Estimates, from a fitted model

Columns: ML-estimated bandgap [electronvolts]; ML-estimated thermal conductivity [W/(m K)]; ML-estimated melting point [K]; ML-estimated volume per atom V₀ [Å³]; ML-estimated enthalpy of formation [eV atom⁻¹]
K0.24Li2.76As: 1.8, 3.24, 1269, 17.83, -0.75
EuSe0.94S0.06: 2.1, 2.57, 2060, 29.4, -2.33
C2Sc2O7 (space group C2/c): 5.7, 6.3, 1477, 11.01, -2.66
Bi0.93Sb1.07Te3: 0.16, 1.19, 862, 32.6, -0.13
Gd0.91Sc1.09Se3: 1.2, 1.21, 1707, 24.1, -2.00
Ca4Mg3SiAs6O24: 5.5, 2.28, 1476, 12.13, -2.44
KY10C4I18: 1.4, 0.97, 1165, 34.0, -1.40
InP0.9Sb0.1: 1.1, 14.0, 1186, 26.2, -0.32